Surrogate-model predictions

* 4H-SiC, Bi atom occupying a C lattice site complexed with a vanadium atom occupying a Si lattice site: ML-estimated DFT-HSE06 (remark: shallow levels aren't counted) transition level above valence band (+2/+1) 0.8 eV